# Machine-learning estimates

Within an ML model of a dielectric-dependent hybrid+SOC, the β-(Y<sub>0.125</sub>Ga<sub>0.875</sub>)<sub>2</sub>O<sub>3</sub>/β-Al<sub>0.75</sub>In<sub>0.25</sub>GaO<sub>3</sub> interface grown on β-In<sub>0.25</sub>Ga<sub>1.75</sub>O<sub>3</sub>(−201) (remark: this method failed a lab check) is found to have a conduction band offset (β-Al<sub>0.75</sub>In<sub>0.25</sub>GaO<sub>3</sub> relative to β-Y<sub>0.25</sub>Ga<sub>1.75</sub>O<sub>3</sub>) of 0.3 eV.